Rough figures, taken from calculations and perturbed at random

zircon-type HfSiO4, silicon–oxygen divacancy
functional: approximate hybrid DFT (HSE06)
remark: v_O–v_Si can rearrange into a lower defect; v_Si(-4) may not be converged; v_Si can rearrange into a lower defect
E_b for (Vac_O–Vac_Si)^{3-} from Vac_O^{1+} + Vac_Si^{4-} (positive if bound): 3.27 eV

monoclinic ZrO2, pair made of Ta replacing Zr and Al replacing Zr
functional: approximate hybrid DFT (HSE06)
acceptor level (0/1-) above E_v: 5.2 eV

beta-Ga2O3 in C2/m, In on Ga's site next to Si on Ga's site
functional: approximate hybrid DFT (HSE06)
E_b for neutral pair from neutral constituents (positive if bound): 0.02 eV

ordered Hf0.5Zr0.5O2 in Pc, pair made of W replacing Hf and La replacing Zr, an ordered alloy
functional: approximate hybrid DFT (HSE06)
E_b for (La_Zr–W_Hf)^{1+} from La_Zr^{1-} + W_Hf^{2+} (positive if bound): 0.6 eV